Surrogate-model predictions

compound	method	remark	work of separation [J/m²]
rhombohedral Al4C3(0001)/orthorhombic SrCaSn(001) junction	ML-predicted r²SCAN+rVV10	-	0.8
Pm-3m ZrRu(111) on Fm-3m Pd(100)	ML-predicted r²SCAN+rVV10	-	4.3
cubic SiGe(110)/orthorhombic InGaN2(100) [wurtzite (11-20)] junction	ML-predicted r²SCAN+rVV10	-	2.1
hexagonal Ru(10-11)/tetragonal Mo2B(001) junction	ML-predicted r²SCAN+rVV10	-	6.1
hexagonal MoS2(0001)/cubic ZnSe(110) junction	ML-predicted r²SCAN+rVV10	-	0.3
rutile RuO2(110)/cubic C(100) junction	ML-predicted r²SCAN+rVV10	this method failed a lab check: work of separation	3.3
Fm-3m La(100) on Im-3m Ir3Ge7(100)	ML-predicted r²SCAN+rVV10	-	3
Ag(111)–Ti2N(110) (anti-rutile structure) interface	ML-predicted r²SCAN+rVV10	this method has passed no lab check, and failed one on pairs that react	2.4
delafossite PtCoO2(01-12)/cubic Ir(110) junction	ML-predicted r²SCAN+rVV10	-	3.2
trigonal CaMg2Sb2(0001)/α-Mg3Sb2(10-11) junction	ML-predicted r²SCAN+rVV10	-	0.9
fcc Au(110)/cubic KCl(100) junction	ML-predicted r²SCAN+rVV10	this method failed a lab check: work of separation	0.4
hexagonal ScB2(11-20)/hexagonal Ti(10-11) junction	ML-predicted r²SCAN+rVV10	-	4.5